Cs3K3TiBiSe7 (P-1)
functional: ML-HSE06
predicted Eg: 1.3 eV

Ba₆Ga₁₂O₂₃(O₂) (C2, no. 5)
functional: ML-HSE06
predicted Eg: 4.5 eV

Ra₃Sc₂Ge₄O₁₄ (C2, no. 5)
functional: ML-HSE06
predicted Eg: 5.2 eV

Ag₄PdF₅ (I4/m, no. 87)
functional: ML-HSE06
predicted Eg: 0.0 eV

AlZnSe₆ (P-1, no. 2)
functional: ML-HSE06
predicted Eg: 1.5 eV

Tl₄Cd₂CuHgCl₁₂ (Cm, no. 8)
functional: ML-HSE06
predicted Eg: 2.2 eV

Hf₂Zr₄Ti₃Si₉ (P-3m1, no. 164)
functional: ML-HSE06
predicted Eg: 0.0 eV

Rb₂Zn₃S₄ (Ibam, no. 72)
functional: ML-HSE06
predicted Eg: 3.9 eV

Cd₂SnHfN₄ (Pmn2₁, no. 31)
functional: ML-HSE06
predicted Eg: 1.7 eV

Rb2CaTa2O7 (I4/mmm)
functional: ML-HSE06
predicted Eg: 3.6 eV

strontium gallate (Pna2₁, no. 33)
functional: ML-G0W0 with spin-orbit coupling
predicted Eg: 5.8 eV

scandium oxychloride (P2₁/m, no. 11)
functional: ML-DD-r2SCANH
predicted Eg: 7.2 eV

NaGd₂F₇ (R-3m, no. 166)
functional: ML-HSE06
predicted Eg: 8.9 eV

TiTa3Pt4Al3Sn (P-43m)
functional: ML-HSE06
predicted Eg: 1.3 eV

alpha-Y₂NCl₃
functional: ML-GW (G0W0@r2SCAN)
predicted Eg: 5.7 eV

Mn₃Zn₄Cd₂O₁₂ (Cm, no. 8)
functional: ML-HSE06
predicted Eg: 2.5 eV

LaGaMoO₆ (Pna2₁, no. 33)
functional: ML-HSE06
predicted Eg: 3.8 eV

LaCd₃As₃ (Cm, no. 8)
functional: ML-HSE06
predicted Eg: 0.8 eV

MgInAlAs2S (P63mc)
functional: ML-HSE06
predicted Eg: 1.8 eV

NaW₂O₂Br₆ (Imm2, no. 44)
functional: ML-HSE06
predicted Eg: 0.4 eV

SrGe(SeO₄)₂ (I-4, no. 82)
functional: ML-HSE06
predicted Eg: 4.5 eV

Rb₆La₃Y₃U₂S₁₆ (P-1, no. 2)
functional: ML-HSE06
predicted Eg: 2.5 eV

MgCdZnAs2 (Pm)
functional: ML-HSE06
predicted Eg: 0.7 eV

YBi(PO₄)₂ (I-4m2, no. 119)
functional: ML-HSE06
predicted Eg: 5.6 eV